Learned estimates of DFT results for real and hypothetical materials

Q: What does ML-HSE06 give for YCBr in C2/m?
A: The predicted band gap is 0.00 eV.